Estimated by a model fitted to DFT

Au (space group Fm-3m), Zn_Au bound to a nearest-neighbour Au vacancy, fcc by ML-r2SCAN → migration barrier 0.59 eV
WS2 (space group P63/mmc), migration of interstitial Sb, bulk 2H, charge -1 by ML-predicted HSE06 → migration barrier 0.96 eV